# Output of a DFT surrogate for possibly hypothetical materials (not calculations)

Calculations on Cs2LiY3CF16 in P-4, #81 with ML-r²SCAN (remark: without LO-TO splitting) yield a highest-frequency Γ mode without LO–TO splitting of 1053 cm^-1.

With ML-HSE, we obtain for Te on P's site in Ag2P3 in C2/m (remark: further charges may be stable) a (1+/0) defect level above the top of the valence band of 0.91 eV.

With ML-r²SCAN, we obtain for BaCoGa4 in Pmma an estimated E_g of 0.00 eV.

With ML-r²SCAN+rVV10, we obtain for a dilute Bi dopant in antimony (Sb) in R-3m, #166 an enthalpy of dissolution of the solute from its elemental form of 0.19 eV.

With ML-r²SCAN, we obtain for Sr7Mg5Cd12N16 in Cm, #8 a formation enthalpy of -0.39 eV per atom.

Calculations on Co_Se in ordered Sb2Se2.25S0.75 in P-1, #2 with ML-r²SCAN+rVV10 with HSE06 band edges (remark: further charges may be stable) yield a (1+/0) defect level above the top of the valence band of 0.73 eV.

With ML-r²SCAN, we obtain for Bi25O38 in P1, #1 a clamped-ion permittivity ε_∞ computed with the r2SCAN functional of 5.86.

With ML-GGA-PBEsol, we obtain for TaGaSi in Fdd2, #43 a bulk modulus of 171 GPa.